# Values estimated by a neural network for materials that may not exist

ML-r²SCAN+rVV10 shifted to the HSE06 gap predicts that tetragonal BiAu3O6 (I4_1/acd, #142) has an onset of direct absorption at 1 per μm of 2.37 eV. ML-r²SCAN+rVV10 shifted to the HSE06 gap predicts that cubic K6BaBr8 (Fm-3m, #225) has an onset of direct absorption at 1 per μm of 5.81 eV. ML-r²SCAN+rVV10 shifted to the HSE06 gap gives monoclinic RaBe2Te3 (Pm, #6) an onset of direct absorption at 1 per μm of 2.64 eV. ML-r²SCAN shifted to the HSE06 gap gives tetragonal magnesium dichloride (P4_2/nmc, #137) an onset of direct absorption at 1 per μm of 6.80 eV. ML-r²SCAN shifted to the HSE06 gap predicts that tetragonal LiFeSb (P4/nmm, #129) has an onset of direct absorption at 1 per μm of 1.06 eV. ML-r²SCAN shifted to the HSE06 gap predicts that K2IrAgH6 (P-3m1) has an onset of direct absorption at 1 per μm of 4.16 eV. ML-r²SCAN+U shifted to the HSE06 gap gives orthorhombic MgNiF4 (Cmmm, #65) an onset of direct absorption at 1 per μm of 6.91 eV. ML-r²SCAN+rVV10 shifted to the HSE06 gap gives monoclinic C6H14N8CaO2 (P2_1/c, #14) an onset of direct absorption at 1 per μm of 6.39 eV. ML-r²SCAN shifted to the HSE06 gap gives Ru2Ge3 (Pbcn) an onset of direct absorption at 1 per μm of 1.22 eV. ML-r²SCAN shifted to the HSE06 gap gives triclinic CuPtO3 (P-1, #2) an onset of direct absorption at 1 per μm of 2.70 eV. ML-r²SCAN+U shifted to the HSE06 gap predicts that monoclinic AuU(PO4)2 (C2/m, #12) has an onset of direct absorption at 1 per μm of 2.55 eV. ML-r²SCAN+U+rVV10 shifted to the HSE06 gap gives monoclinic SrFe2Br8 (C2/m, #12) an onset of direct absorption at 1 per μm of 2.96 eV. ML-r²SCAN+rVV10 shifted to the HSE06 gap gives KLiPdCl6 (P312) an onset of direct absorption at 1 per μm of 2.81 eV. ML-r²SCAN+rVV10 shifted to the HSE06 gap predicts that O30H18N4 (P-1) has an onset of direct absorption at 1 per μm of 3.89 eV. ML-r²SCAN shifted to the HSE06 gap gives monoclinic Y2NiAlO6 (P2_1/c, #14) an onset of direct absorption at 1 per μm of 2.46 eV. ML-r²SCAN+rVV10 shifted to the HSE06 gap predicts that rhombohedral K2TlAgCl6 (R3, #146) has an onset of direct absorption at 1 per μm of 1.91 eV. ML-r²SCAN shifted to the HSE06 gap gives tetragonal NaYbO2 (I4_1/amd, #141) an onset of direct absorption at 1 per μm of 4.79 eV. ML-r²SCAN shifted to the HSE06 gap predicts that monoclinic KBr(CN)2 (C2/c, #15) has an onset of direct absorption at 1 per μm of 5.96 eV. ML-r²SCAN shifted to the HSE06 gap gives monoclinic K2NaPO4 (P2_1/m, #11) an onset of direct absorption at 1 per μm of 7.39 eV. ML-r²SCAN+U shifted to the HSE06 gap gives Na3CoF7 (P4/nmm) an onset of direct absorption at 1 per μm of 3.30 eV. ML-r²SCAN+rVV10 shifted to the HSE06 gap predicts that C26H36NiN2O14 (P-1) has an onset of direct absorption at 1 per μm of 4.19 eV. ML-r²SCAN shifted to the HSE06 gap gives K4Li3Fe3Cu2Sb5 (R3m) an onset of direct absorption at 1 per μm of 1.20 eV. ML-r²SCAN shifted to the HSE06 gap gives orthorhombic PbLaCuS3 (Pnma, #62) an onset of direct absorption at 1 per μm of 2.46 eV. ML-r²SCAN+rVV10 shifted to the HSE06 gap predicts that monoclinic Tl2PbZrSe4 (C2/c, #15) has an onset of direct absorption at 1 per μm of 2.06 eV.